Rough figures, taken from calculations and perturbed at random

| Crystal | Space group | System | Functional | Remark | Result |
|---|---|---|---|---|---|
| monoclinic HfO2 | P21/c | complex of substitutional lanthanum on the hafnium sublattice and a Sr_Hf substitution | approximate HSE06 | the host may rearrange around La_Hf–Sr_Hf(-1) | position of the -1/-3 level above the VBM 0.93 eV |
| Al2O3 | R-3c | migration of interstitial helium, corundum, charge 0 | approximate r2SCAN | - | migration barrier (in all three dimensions) 2.2 eV |